Estimated by a model fitted to DFT

ML-predicted HSE06 predicts that a defect pair of lithium at an interstitial site and a selenium-for-oxygen substitution in ZnO has a pair binding energy (Fermi energy at the valence band edge, positive if bound) of -0.23 eV.

ML-estimated HSE06 gives a defect pair of a zirconium-for-yttrium substitution and a magnesium-for-yttrium substitution in bixbyite Y2O3 a pair binding energy (Mg_Y (q = -1) + Zr_Y (q = +1) → (Mg_Y–Zr_Y) (q = 0), positive if bound) of 0.39 eV.

surrogate HSE06 gives C on Hf's site next to In on Hf's site in monoclinic HfO2 (P21/c) a pair binding energy (C_Hf (q = 0) + In_Hf (q = -1) → (C_Hf–In_Hf) (q = -1), positive if bound) of 0.39 eV.

ML-predicted HSE06 predicts that Na on Si's site next to interstitial O in α-quartz SiO2 (P3221) has a pair binding energy (Na_Si (q = +1) + O_i (q = +1) → (Na_Si–O_i) (q = +2), positive if bound) of 2.79 eV.

ML-HSE06 predicts that a defect pair of interstitial carbon and a tin-for-carbon substitution in 4H-SiC has a pair binding energy (neutral pair from neutral constituents, positive if bound) of 0.85 eV.